ML estimates for known or invented materials

Q: What does ML-r2SCAN+rVV10 with HSE06 band edges give for a P6<sub>3</sub>/mmc Zn(0001) contact to Fm-3m CaS(100) (remark: this method failed a lab check)?
A: The n-type Schottky barrier is 1.10 eV.

Q: What does ML-r2SCAN+rVV10 with HSE06 band edges give for an Im-3m Li(100) contact to P2/c YTaO<sub>4</sub>(11-1) (remark: this method failed a lab check)?
A: The n-type Schottky barrier is 0.52 eV.

Task: estimate the ML-r2SCAN+rVV10 with HSE06 band edges result for a Fd-3m YNi<sub>2</sub>(100) contact to P-3m1 SnS<sub>2</sub>(0001) (remark: this method failed a lab check).
Answer: n-type Schottky barrier 0.44 eV

Task: estimate the ML-r2SCAN+rVV10 with HSE06 band edges result for Im-3m Nb(100) on Fm-3m LuN(100) (remark: this method failed a lab check).
Answer: n-type Schottky barrier -0.15 eV

Task: estimate the ML-r2SCAN+rVV10 with HSE06 band edges result for a Fm-3m Co<sub>2</sub>MnGa(110) contact to P-3m1 ZrSe<sub>2</sub>(0001) (remark: this method failed a lab check).
Answer: n-type Schottky barrier 0.16 eV

Task: estimate the ML-r2SCAN+rVV10 with HSE06 band edges result for Fm-3m Pd(111) on R3m InSe(0001) (remark: this method failed a lab check).
Answer: n-type Schottky barrier 0.18 eV

Q: What does ML-r2SCAN+rVV10 with HSE06 band edges give for P63/mmc C(0001) on R3m MoS2(0001) (remark: this method failed a lab check)?
A: The n-type Schottky barrier is 0.43 eV.

Q: What does ML-r2SCAN+rVV10 with HSE06 band edges give for an I4/mmm In(101) contact to Ibam Ba<sub>2</sub>ZnBi<sub>2</sub>(011) (remark: this method failed a lab check)?
A: The n-type Schottky barrier is 0.22 eV.

Task: estimate the ML-r2SCAN+rVV10 with HSE06 band edges result for Pm-3m Pd3Sn(100) on I-42m Zr3GeO8(101), fit 2 (remark: this method failed a lab check).
Answer: n-type Schottky barrier 2.64 eV

Q: What does ML-r2SCAN+rVV10 with HSE06 band edges give for a Fm-3m Pt(111) contact to I4/mmm Bi<sub>2</sub>O<sub>2</sub>Se(103) (remark: this method failed a lab check)?
A: The n-type Schottky barrier is -0.09 eV.

Task: estimate the ML-r2SCAN+rVV10 with HSE06 band edges result for a Fm-3m Rh<sub>2</sub>P(110) contact to F-43m AlSb(110) (remark: this method failed a lab check).
Answer: n-type Schottky barrier 0.95 eV

Q: What does ML-r2SCAN+rVV10 with HSE06 band edges give for Fm-3m Cu(100) on F-43m InP(110) (remark: this method failed a lab check)?
A: The n-type Schottky barrier is 0.34 eV.